## β-Al0.75In0.25GaO3/β-Al0.75Ga1.25O3 on β-Al0.5In0.5GaO3(−201)
an ML model of a dielectric-dependent hybrid+SOC results
remark: this method failed a lab check
valence band step from the second layer to the first layer: 0.1 eV

## Cmcm VB(001) on F-43m BP(111)B
ML-r2SCAN+rVV10 with HSE06 band edges results
remark: this method failed a lab check
n-SBH: 1.1 eV

## (001) MgMoSi surface (Pnma)
ML-r2SCAN results
electron work function: 3.9 eV

## Mg2ZrO4 (P4122), Mg vacancy, in the growth that favours it most
ML-r2SCAN with HSE06 band edges results
remark: further charges may be stable
defect formation energy E^f for a mid-gap Fermi level: 1.6 eV

## 1L GeSe/HfTe2 interface
ML-r2SCAN+rVV10 results
rigid work of separation: 0.3 J m⁻²

## AlAs0.1875P0.8125/AlP0.75Sb0.25 on GaAs(110)
ML-HSE06+SOC results
remark: this method failed a lab check
valence band step from the second layer to the first layer: -0.5 eV

## NbMoSe (P4/nmm)
ML-rev-vdW-DF2 results
estimated energy gap: 0.0 eV

## monolayer BiOBr on PtTe2
ML-r2SCAN+rVV10 with HSE06 band edges results
remark: this method failed a lab check
n-SBH: -0.3 eV